ML-r2SCAN meta-GGA gives amorphous Al43Si43Y14 oxide (remark: a learned potential made the glass) an energy of formation per atom of -3.13 eV/atom.